Machine-learning estimates for known or invented materials (not simulated directly):

ML-DFT-r2SCAN predicts that amorphous Si–La–O–N (20.9 at.% Si, 17.8 at.% La, 47.2 at.% O and 14.1 at.% N) (remark: a learned potential made the glass) has a formation energy of -2.87 eV/atom.

ML-r²SCAN+rVV10 with HSE06 band edges predicts that Ca on Cu's site in Cu2CdSnTe4 in I-42m (in the growth that favours it most) (remark: further charges may be stable) has a formation energy with Fermi level in mid gap of 1.47 eV.